Estimates for ideal, clean interfaces

Formula	Method	Work of separation W$_{sep}$ [J/m^2]
cubic ZnS(110)/trigonal CaI$_{2}$(0001) interface	ML-r2SCAN+rVV10	0.2
β-Mn-type Mo$_{3}$Al$_{2}$C(100)/hexagonal Be(10$\bar{1}$0) interface	ML-r2SCAN+rVV10	3.64